Machine-learning estimates for real and hypothetical materials:

When monoclinic Cu₄Tl₃GaTe₂O₁₂ [#4] is calculated with ML-DFT-r2SCAN, the vibrational free energy F_vib at T = 1000 K is -299 meV per atom.